Output of a DFT surrogate for real and hypothetical materials (not first-principles results):

ML-DFT-HSE06 run on BaBi6O4(SbO4)4 [#2] finished: predicted bandgap = 3.97 eV